# A fitted model's guesses (not simulated directly)

## Pt(001) deposited on Li2O(111) (antifluorite type)
ML-r2SCAN+rVV10 with HSE06 band edges results
barrier height Φ_Bn: 4.66 eV

## Cd4Te3Se in R3m, substitutional cobalt on the selenium site
ML-r2SCAN+rVV10 with HSE06 band edges results
remark: further charges may be stable
charge-state transition level (0/−) referenced to the VBM: 0.91 eV